Machine-learning estimates, not calculations

formula & symmetry & system & functional & migration barrier [eV] \\
\hline
InGaZnO4 & P2/m & P migration by the interstitial mechanism, ordered crystalline, charge +1 & ML-r2SCAN & 1.15 \\
SiC & F-43m & O migration by the vacancy mechanism, 3C, on Si's site, paired with a vacancy of Si, charge 0 & ML-r2SCAN & 6.71 \\
zinc blende ZnSe & - & diffusion of zinc-site carbon via zinc vacancies, charge state 0 & ML-predicted r2SCAN & 2.43 \\
rock salt tantalum(IV) carbide & - & diffusion of tantalum-site gold via tantalum vacancies & surrogate r2SCAN & 4.49 \\
bulk 2H-tungsten(IV) selenide & - & Lu$_{i}$ diffusion, charge state +3 & estimated HSE06 & 1.49 \\
fluorite-type cobalt disilicide & - & diffusion of cobalt-site yttrium via cobalt vacancies & surrogate r2SCAN & 2.77 \\
ZnO & P63mc & N migration by the interstitial mechanism, wurtzite, charge -1 & ML-estimated r2SCAN & 1.56 \\
zinc blende boron nitride & - & Ge$_{i}$ diffusion, charge state -2 & ML-HSE06 & 2.5 \\
zinc blende aluminium arsenide & - & Te$_{i}$ diffusion, charge state -2 & surrogate r2SCAN & 1.38 \\
GaP & F-43m & Sr migration by the vacancy mechanism, zinc-blende, on Ga's site, paired with a vacancy of Ga, charge -4 & ML-HSE06 & 2.44 \\
zinc blende ZnS & - & Ta$_{i}$ diffusion, charge state +4 & ML-predicted r2SCAN & 1.57 \\
Ga2O3 & C2/m & Cr migration by the interstitial mechanism, β-phase, charge +4 & ML-predicted r2SCAN & 1.12 \\
wurtzite aluminium nitride & - & Re$_{i}$ diffusion, charge state +2 & ML-predicted r2SCAN & 1.89 \\
bixbyite indium sesquioxide & - & As$_{i}$ diffusion, charge state +1 & surrogate HSE06 & 1.09 \\
θ-aluminium oxide & - & Fe$_{i}$ diffusion, charge state 0 & ML-predicted r2SCAN & 0.14 \\
HfZrO4 & Pc & Si migration by the interstitial mechanism, ordered ferroelectric, charge 0 & ML-estimated r2SCAN & 1.19 \\